Estimates, from a fitted model

Columns: ML-estimated shear modulus [GPa]; ML-estimated bulk modulus [GPa]
Tm0.8Er1.2O3: 71, 150
Zr0.9Ni2Sn2.1: 52, 129
YbSn2Rh2: 36.2, 121
CdH4C4F10: 6.4, 12.5
C2ClCoCs3O6: 13.6, 31.1
NaCoCuP2O8: 40.0, 74
B2Co4MnP: 102, 218
SrMnGaBiO6: 60, 122
CdEu2Sb2: 24.5, 41.1
DyNi3.25Rh0.75Al: 66, 146
Zr2FeC: 70, 147
Dy2In2O7Sr: 69, 155
Nb2As0.22S0.78C (space group P63/mmc, #194): 104, 203
C6Hf4MoZr: 184, 251
SiTiV: 81, 150
I2O15W4: 33.0, 61
TiGa0.147B0.833 (space group Fm-3m): 142, 183
CLa4O16Si4: 52, 120
CaGa2O7Sm2: 70, 153
GaRbSe2: 11.4, 23.8
Na0.99Ag0.01F: 29.3, 47.1
Na6O7Ti2 (space group P21/c, #14): 28.5, 55
Cu2Zr: 43.6, 123
La2O7Re2: 69, 152
CuF3Tl: 22.1, 45.3
Be1.94Zn0.06Si0.79Sn0.2As0.01: 85, 96
NbC0.6748N0.2892 (space group Fm-3m, #225): 194, 305
Au5B2Si: 30.4, 145
AlCMo2: 112, 209
Al5AuCu3: 53, 119
AgAsNa2S4: 10.1, 28.8
AlMoSi: 123, 175